Calculated results with some random noise added

| Crystal | Symmetry | System | Theory | Remark | Result |
|---|---|---|---|---|---|
| beta-Ga2O3 | - | Hf at a site normally held by Ga and a vacant Ga site on neighbouring sites | approximate HSE06 | Hf_Ga–v_Ga can rearrange into a lower defect; v_Ga can rearrange into a lower defect | association energy for Hf_Ga(+1) + v_Ga(-3) → Hf_Ga–v_Ga(-2) 1.5 eV |
| wurtzite GaN | - | B on Ga's site next to C on N's site | approximate HSE06 | - | complex binding energy, B_Ga(0) + C_N(0) → B_Ga–C_N(0) 0.46 eV |
| monoclinic HfO2 | - | Ta_Hf-H_i complex | approximate HSE06 | - | energy gain upon Ta_Hf(+1) + H_i(-1) → Ta_Hf–H_i(0) 0.51 eV |
| α-Al2O3 | - | C on O's site next to Hf on Al's site | approximate HSE06 | C_O–Hf_Al(+5) may not be converged; the host may rearrange around C_O–Hf_Al(+5); C_O(+4) may not be converged | charge-conserving binding energy for C_O(+4) + Hf_Al(+1) → C_O–Hf_Al(+5) -1.33 eV |
| 4H-SiC | P63mc | Cl_C-Sc_Si complex | approximate HSE06 | - | binding energy (positive if they attract) (Fermi level at the valence band's top) 1.89 eV |
| Hf0.5Zr0.5O2 in hafnia's polar orthorhombic form, with Hf and Zr in alternate (001) planes | - | nearest-neighbour pair of Sr occupying one Hf site and a vacant O site | approximate HSE06 | - | binding energy associated with Sr_Hf(-2) + v_O(-2) → Sr_Hf–v_O(-4) -0.52 eV |
| monoclinic ZrO2 | P21/c | Y on the Zr site beside substitutional Ta on the Zr sublattice | approximate HSE06 | - | binding energy of the -1 complex 0.58 eV |